(21-31)-oriented hexagonal SnIrCr surface in No. 189 by ML-DFT-r2SCAN → E_vac − EF 4.4 eV
Sr3SnSe4 in I-43m, N on Se's site by an ML model of the study of a defect (r2SCAN, against HSE06's band edges, with one trapped carrier's self-interaction removed) (remark: further charges may be stable) → defect formation energy for a midgap Fermi level, minimized over the allowed atomic chemical potentials 2.6 eV